All results below come from a machine-learned surrogate that estimates what the named method would give; none is a calculation or measurement. Some random noise has been added.

If ML-estimated r2SCAN is used for substitutional zinc where IrGe meets SiGe(110) (remark: an idealized interface), the resulting segregation energy (energy change on moving the dopant from inside the semiconductor to its most stable interface site) is -0.86 eV.
Method: ML-estimated r2SCAN; property: interfacial dopant segregation energy; structure: the carbon interstitial where TaGe$_{2}$ (CrSi2 type) meets Si(110) (remark: an idealized interface); value: about -2.34 eV.
ML-estimated r2SCAN interface segregation energy (lowest-energy interface site minus semiconductor bulk site) for a single sulfur interstitial at the Si(111) face beneath a layer of BaGe (remark: an idealized interface): -4.0 eV.
For one nitrogen atom in place of a host Si atom sitting between the IrGa film and the Si(110) surface (remark: an idealized interface), the interface segregation energy (referenced to the dopant inside the semiconductor, negative if the best interface site attracts it) at the ML-estimated r2SCAN level of theory is -1.9 eV.
Q: What is the ML-estimated r2SCAN segregation energy (negative when the best interface site is more stable than a site inside the semiconductor) for boron at an interstitial site at the Ge(100) face beneath a layer of La$_{2}$O$_{3}$ (remark: an idealized interface; a learned potential made the glass)? A: -3.0 eV.
Using ML-estimated r2SCAN, we find that the interfacial segregation energy (energy at the preferred interface site, taking the semiconductor interior as zero) for the vanadium interstitial placed at the Bi-on-SiGe(100) interface (remark: an idealized interface) is -0.4 eV.
